Values estimated by a neural network for materials that may not exist

We ran ML-r²SCAN on monoclinic PtAt2S (P2/m) and found that its unscreened plasma energy of free electrons is 1.7 eV.